Ge$_{10}$Se$_{43}$Te$_{47}$ glass
functional: ML-r2SCAN+rVV10
remark: a learned potential made the glass
tensile modulus: 17 GPa

BaLa2PtO5 in P4/mbm, N on O's site
functional: ML-DD-RSH-CAM
remark: further charges may be stable
(−1/0) level relative to the valence band maximum: 2.1 eV

amorphous Zn84In8Al8 oxide
functional: ML-r2SCAN meta-GGA
remark: a learned potential made the glass
ε(0): 12

(210) MgGa surface in Pnma, no. 62
functional: an ML model of the study of adsorption in HSE06 (starting from r2SCAN's structures)
adsorption energy E$_{ads}$ of CO calculated with the HSE06 hybrid functional: -0.4 eV

67.9SnO$_2$-15.7Ga$_2$O$_3$-10.1In$_2$O$_3$-6.3ZrO$_2$ glass (mol%)
functional: ML-r2SCAN+rVV10
remark: a learned potential made the glass
tensile modulus: 127 GPa

79Al$_2$O$_3$-7.6In$_2$O$_3$-9.5SnO$_2$-3.8Ga$_2$O$_3$ glass (mol%)
functional: ML-r2SCAN+rVV10
remark: a learned potential made the glass
ΔE$_{form}$: -2.9 eV atom⁻¹

(100) Zr$_2$Nb surface in I4$_1$/amd, no. 141
functional: ML-RPBE
adsorption energy of OH calculated with the RPBE functional: -2.0 eV

Y$_3$Bi$_2$Te in Immm, no. 71
functional: ML-r2SCAN meta-GGA
bulk modulus: 61 GPa

Cr$_3$Ge in Pm$\bar{3}$n, no. 223, interchange of one Cr atom and one Ge atom, charge: 0
functional: ML-r2SCAN meta-GGA
formation energy of a close antisite pair: 2.1 eV

75ZnO-11.9La$_2$O$_3$-11.4WO$_3$-1.7Ga$_2$O$_3$ glass (mol%)
functional: ML-r2SCAN+rVV10
remark: a learned potential made the glass
ΔE$_{form}$: -2.2 eV atom⁻¹

Sr2GeO4 in P21/c, Ce on Ge's site
functional: ML-HSE06 hybrid DFT
remark: further charges may be stable
(−1/0) level relative to the valence band maximum: 4.7 eV

ZnGa$_2$SiAs$_4$ in I$\bar{4}$2m, no. 121, Ni$_{Zn}$ defect
functional: ML-r2SCAN with HSE06 band edges
remark: further charges may be stable
(0/+1) level relative to the valence band maximum: 0.1 eV

NaNi$_3$O$_6$ in C2/m, no. 12
functional: ML-HSE06 hybrid DFT
optical dielectric constant: 5.6

Os$_3$Ir/a-HfO$_2$ interface, with 2 O/nm² at the interface
functional: ML-r2SCAN meta-GGA
remark: a learned potential made the glass; this method failed a lab check
effective work function of the metal on the dielectric: 4.8 eV

TeN in Pm, no. 6
functional: ML-revTPSS
E$_f$: 0.3 eV atom⁻¹

Sb4O4BrF3 in Cmc21, (100) surface
functional: ML-r2SCAN meta-GGA
surface formation energy: 0.2 J/m²